Output of a DFT surrogate for real and hypothetical materials (not first-principles results):

## Hf2GaCu4GeAu4 in Pm, No. 6
ML-r2SCAN results
interband ε2 (0.5 eV): 58

## Ti3WIr4 in I4/mmm, No. 139
ML-r2SCAN results
spin polarisation of current: 5 %

## I41/amd YSi2(103) on P63/mmc Tm(0001)
ML-r2SCAN+rVV10 results
shortest distance across: 2.74 Å

## Ac7YBr7N15O7 in P-1, No. 2
ML-r2SCAN results
predicted band gap with spin-orbit coupling: 3.68 eV

## Mn6ZnGa in P4/mmm, No. 123
ML-r2SCAN results
vibrational free energy (200 K): 11.7 meV/atom

## Mg2Nb3Re3O16 in Cm, No. 8
ML-r2SCAN results
highest phonon frequency: 916 cm-1

## SrMg2F6 in P-31m, No. 162
ML-r2SCAN+U results
vibrational free energy (100 K): 51.0 meV/atom

## C12H12CoN4O4 in C2/c, No. 15
ML-r2SCAN results
total infrared intensity: 11520 km/mol

## CaMnP4O12 in C2/c, No. 15
ML-r2SCAN+U results
Debye temperature of the mean phonon frequency: 985 K

## ZrNb2Tl2NiO10 in P-1
ML-r2SCAN results
electron density of states mass: 2.58 m_e

## ScAu6Ag in Amm2, No. 38
ML-r2SCAN results
interband ε2 (0.5 eV): 91

## Sr3Al9Ge2As4Pd5 in P1, No. 1
ML-r2SCAN+rVV10 results
states at Fermi level with spin-orbit coupling: 0.196 per eV per atom